Output of a DFT surrogate for materials that may not exist (not first-principles results)

When Ag21Sb2AsAu12 [Imm2, No. 44] is calculated with ML-r²SCAN, the bare plasma frequency ωpl is 4.47 eV.
When Mg2TiGa [P4/mmm] is calculated with ML-r²SCAN, the bare plasma frequency ωpl is 3.09 eV.
We ran ML-r²SCAN on Mn9Co8NiAl18 [C2/m, No. 12] and found that its bare plasma frequency ωpl is 3.16 eV.
We ran ML-r²SCAN on Mg3Hg4As4 [C2/m, No. 12] and found that its bare plasma frequency ωpl is 1.74 eV.
When EuAuIn2 [Cmcm, No. 63] is calculated with ML-r²SCAN, the bare plasma frequency ωpl is 3.66 eV.
When Sr3Pr18CuP17 [P6_3mc, No. 186] is calculated with ML-r2SCAN+rVV10, the bare plasma frequency ωpl is 1.75 eV.
We ran ML-r²SCAN on Zr4Sn3 [I-43d, No. 220] and found that its bare plasma frequency ωpl is 1.83 eV.
We ran ML-r²SCAN on Hf3ZrSi4 [Pm, No. 6] and found that its bare plasma frequency ωpl is 2.74 eV.
We ran ML-r2SCAN, from the Fermi surface on GdMnV4 [Pmma, No. 51] and found that its direction-averaged plasma frequency is 2.49 eV.
When ScZrFeSe [P4mm, No. 99] is calculated with ML-r²SCAN, the bare plasma frequency ωpl is 3.00 eV.
When TiNb2Pt [Ama2, No. 40] is calculated with ML-r²SCAN, the bare plasma frequency ωpl is 3.27 eV.
When Ni5Ge14Sb2Pd35 [P4/mmm, No. 123] is calculated with ML-r²SCAN, the bare plasma frequency ωpl is 2.86 eV.
We ran ML-r²SCAN on Sr2Ca3Hf2V2W [Cm, No. 8] and found that its bare plasma frequency ωpl is 2.00 eV.
When InHgC [Cmcm] is calculated with ML-r²SCAN, the bare plasma frequency ωpl is 5.78 eV.
When YZn3In17Pd [P4/mmm, No. 123] is calculated with ML-r²SCAN, the bare plasma frequency ωpl is 5.68 eV.
When Sc5Te2 [Pnma] is calculated with ML-r²SCAN, the bare plasma frequency ωpl is 1.34 eV.
We ran ML-r²SCAN on VLi6Rh2 [C2/m, No. 12] and found that its bare plasma frequency ωpl is 3.12 eV.
We ran ML-r²SCAN on BaZr3Ir2 [Pmc2_1, No. 26] and found that its r2SCAN plasma frequency is 2.51 eV.
When Mg2Pd4InP [R-3m, No. 166] is calculated with ML-r²SCAN, the bare plasma frequency ωpl is 5.48 eV.
We ran ML-r²SCAN on SrNi3Sb2 [C2/m, No. 12] and found that its bare plasma frequency ωpl is 3.03 eV.
We ran ML-r²SCAN on SrCu2Ga [Pmmn, No. 59] and found that its bare plasma frequency ωpl is 4.72 eV.
When FeRhS4 [P2_1/c, No. 14] is calculated with ML-r²SCAN, the bare plasma frequency ωpl is 1.91 eV.
When Fe3Co7 [P63/mmc] is calculated with ML-r²SCAN, the bare plasma frequency ωpl is 6.56 eV.
We ran ML-r²SCAN on Sc5As4S [Immm, No. 71] and found that its bare plasma frequency ωpl is 3.44 eV.
We ran ML-r²SCAN on Ce2MoO6 [Immm, No. 71] and found that its bare plasma frequency ωpl is 0.76 eV.
When Fe3CoAg32 [P4_122, No. 91] is calculated with ML-r²SCAN, the bare plasma frequency ωpl is 4.83 eV.
When Ca2CuIn3 [Cm, No. 8] is calculated with ML-r²SCAN, the bare plasma frequency ωpl is 4.08 eV.
We ran ML-r²SCAN on Mg2Pd5Bi [P-3m1, No. 164] and found that its bare plasma frequency ωpl is 4.57 eV.
When Sr5Ge2 [C2/c, No. 15] is calculated with ML-r²SCAN, the bare plasma frequency ωpl is 0.74 eV.
When Zn5PtBi2 [Pbam] is calculated with ML-r²SCAN, the bare plasma frequency ωpl is 4.77 eV.
We ran ML-r²SCAN on Cu2Ni5Sn5Pd5Pt3 [C2/m, No. 12] and found that its bare plasma frequency ωpl is 4.12 eV.
We ran ML-r²SCAN on Au4AlP10 [R3m, No. 160] and found that its bare plasma frequency ωpl is 2.20 eV.